Estimates for ideal, clean interfaces

| Crystal | Theory | Remark | W_sep [J/m2] |
|---|---|---|---|
| P63/mcm Y5Ge3(0001) on R-3m PdCoO2(0001) | ML-estimated r²SCAN+rVV10 | - | 4.79 |
| Mg2Ge(110) [Fm-3m] grown on YScO3(100) [Pnma] | ML-estimated r²SCAN+rVV10 | - | 1.28 |
| ZrGe2(010) [Cmcm] grown on BeTe(110) [F-43m] | ML-estimated r²SCAN+rVV10 | this method failed a lab check: work of separation | 1.15 |
| Mo2C(010) [Pbcn] grown on MnPd(110) [P4/mmm] | ML-estimated r²SCAN+rVV10 | - | 3.44 |
| MgB2(10-11) [P6/mmm] grown on Na(110) [Im-3m] | ML-estimated r²SCAN+rVV10 | - | 1.07 |
| TiRu(111) [Pm-3m] grown on Ti2GaN(0001) [P63/mmc] | ML-estimated r²SCAN+rVV10 | - | 4.74 |
| GaP(100) [F-43m] grown on CaCN2(01-12) [R-3m] | ML-estimated r²SCAN+rVV10 | - | 0.76 |
| TmTl(100) [Pm-3m] grown on ZrS(001) [P4/nmm] | ML-estimated r²SCAN+rVV10 | - | 2.06 |